Throughout this document, values are a machine-learned model's estimates of what the named functional would produce, not calculations or measurements. Some random noise has been added.

For reference, the ML-r2SCAN+rVV10 relaxed work of separation for the V(110)-on-Zr-ended Zr2SnC(0001) (211 MAX structure) interface carrying 6.1 atoms of Al per square nanometre (remark: this method has passed no lab check, and failed one on pairs that react) is about 3.12 J/m2.
The ML-r2SCAN data give the film-substrate work of separation (including relaxation, with the impurity remaining on the surface where it is more stable) for ZnO(10-10) (wurtzite structure) covered first with 10.2 O atoms per square nanometre and then with In(101) (remark: not checked against measurements) as 1.4 J/m2.
Checked the ML-r2SCAN impurity-modified work of separation for Pd-ended PdCoO2(0001) (delafossite structure) covered first with H at a coverage of 0.86 ML and then with Ru(0001) (remark: not checked against measurements) and got 3.5 J/m².
Checked the ML-r2SCAN work of separation for the interface between Bi(0001) and BaO-ended cubic perovskite-type BaTiO3(001) containing Cl at an areal density of 5.4 nm^-2 (remark: not checked against measurements) and got about 0.8 J/m2.
Applied to the W(110)/ZrC(001) (rock salt structure) stack with an amount of S equivalent to 0.92 ML between the layers (remark: this method has passed no lab check, and failed one on pairs that react), ML-r2SCAN+rVV10 gives the film-substrate work of separation (including relaxation, with the impurity remaining on the surface where it is more stable) as 1.5 J/m2.
This section concerns Rh(111) in contact with rutile-type IrO2(110) across an interface containing a sheet density of 1.2e15 P atoms per cm² (remark: this method has passed no lab check, and failed one on pairs that react), whose work of separation (relaxed separated slabs minus the joined interface, per unit area, with the impurity on its preferred side) in ML-r2SCAN+rVV10 is 2.6 J/m2.
The ML-r2SCAN+rVV10 prediction for the separation energy per unit area (after relaxation, impurity kept on the side that minimizes the energy) of a layer of Ag(111) on a substrate of CuAl2-type Ni2B(112) with 5.0e14 N atoms per square centimetre sandwiched between them (remark: this method has passed no lab check, and failed one on pairs that react) is about 1.9 J/m2.
Applied to an overlayer of Cd(0001) on SiC(110) (zinc blende structure) with F at 0.15 monolayer coverage at the buried interface (remark: this method failed its lab check), ML-r2SCAN+rVV10 gives the work of adhesion (energy per area to part the interface into relaxed surfaces, leaving the impurity where the energy is lower) as 1.6 J/m2.
Note on an interface holding F at 0.80 monolayer coverage between Nb(110) and Ru-ended caesium chloride-type RuSi(111) (remark: not checked against measurements): relaxed work of separation (cost per unit area of detaching the film, with the impurity on the more favourable face) with ML-r2SCAN is about 0.4 J/m².
Going by ML-r2SCAN+rVV10, the relaxed adhesion energy (work per area to split the interface, minimized over which surface keeps the impurity) for a layer of In(101) on a substrate of ScB2(10-11) (aluminium diboride structure) with 13.1 atoms of Cl per square nanometre sandwiched between them (remark: this method has passed no lab check, and failed one on pairs that react) should be 1.26 J/m2.
Estimated work of separation (relaxed, with the impurity staying on whichever surface gives the lower energy) for a layer of Ag(001) on a substrate of Pd2Si(11-21) (Fe2P structure) with 3.8 atoms of Mn per square nanometre sandwiched between them (remark: not checked against measurements) (ML-r2SCAN): 2.1 J/m².
Our ML-r2SCAN+rVV10 estimate of the film-substrate work of separation (including relaxation, with the impurity remaining on the surface where it is more stable) for wolframite-type ZnWO4(010) covered first with Si at 0.90 monolayer coverage and then with Sn(100) (remark: this method failed a lab check: a work of adhesion's change between two substrates) is 0.66 J/m2.
For rutile-type RuO2(110) coated with Pt(001), with O at an areal density of 7.1 nm^-2 at the boundary (remark: this method has passed no lab check, and failed one on pairs that react), the impurity-modified work of separation expected from ML-r2SCAN+rVV10 is 1.78 J/m2.
For Pd(111) on MgAl2O4(001) (spinel structure) with an amount of H equivalent to 0.62 ML trapped beneath the film (remark: not checked against measurements), ML-r2SCAN gives the film-substrate work of separation (including relaxation, with the impurity remaining on the surface where it is more stable) as 0.4 J/m².
Within the ML-r2SCAN+rVV10 approximation, the relaxed work of separation (impurity left on the energetically preferred surface) for the Sn(100)/HfGeO4(001) (scheelite structure) interface with an amount of Mg equivalent to 0.60 ML (remark: this method failed a lab check: a work of adhesion's change between two substrates) takes the value 1.5 J/m2.
The ML-r2SCAN+rVV10 number for the work of separation after relaxation of a layer of Cr(110) on a substrate of niobium monoxide-type NbO(110) with N impurities at 2.7e14 cm⁻² sandwiched between them (remark: this method has passed no lab check, and failed one on pairs that react) is 3.1 J/m2.
